Calculated results with some random noise added

Crystal & Symmetry & System & Functional & Binding energy (positive means attraction) for neutral defects [eV] \\
\hline
monoclinic HfO2 & P21/c & Al on Hf's site next to Nb on Hf's site & approximate HSE & 3.47 \\